Machine-learning estimates for materials that may not exist (not calculations).

amorphous Zr oxynitride with 6% N
functional: ML-DFT-r2SCAN
remark: a learned potential made the glass
static dielectric constant: 25.0

Si0.73B0.19Ca0.08O1.825 glass
functional: ML-DFT-r2SCAN
remark: a learned potential made the glass
static dielectric constant: 4.46

Te0.72Sr0.22Ti0.06O1.78 glass
functional: ML-DFT-r2SCAN
remark: a learned potential made the glass
static dielectric constant: 18.3

Al0.56Ti0.31Zn0.13O1.59 glass
functional: ML-DFT-r2SCAN
remark: a learned potential made the glass
static dielectric constant: 14.2

Ga0.09P0.34Te0.57 glass
functional: ML-DFT-r2SCAN
remark: a learned potential made the glass
static dielectric constant: 24.8

amorphous Si71B13Mg12Al4 oxide
functional: ML-DFT-r2SCAN
remark: a learned potential made the glass
static dielectric constant: 4.46

silicon scandium oxynitride glass (Sc/(Si+Sc) = 0.29, N/(N+O) = 0.2)
functional: ML-DFT-r2SCAN
remark: a learned potential made the glass
static dielectric constant: 8.2

Al0.92P0.08O1.58 glass
functional: ML-DFT-r2SCAN
remark: a learned potential made the glass
static dielectric constant: 7.9

amorphous Si50Al32Ca18 oxynitride with 32% N
functional: ML-DFT-r2SCAN
remark: a learned potential made the glass
static dielectric constant: 8.5

amorphous B71Si29 oxynitride with 11% N
functional: ML-DFT-r2SCAN
remark: a learned potential made the glass
static dielectric constant: 3.77

aluminum silicon yttrium oxynitride glass (Si/(Al+Si+Y) = 0.14, Y/(Al+Si+Y) = 0.1, N/(N+O) = 0.1)
functional: ML-DFT-r2SCAN
remark: a learned potential made the glass
static dielectric constant: 9.2

amorphous Si46Zr27B14Sr13 oxide
functional: ML-DFT-r2SCAN
remark: a learned potential made the glass
static dielectric constant: 8.6